PtCr5P3 (space group P21/m, #11), (10-1) facet by ML-DFT-r2SCAN => specific surface energy 1.4 J/m^2
Cd3AlPSe3 (space group Pmc21), (120) surface by ML-DFT-r2SCAN => specific surface energy 0.4 J/m^2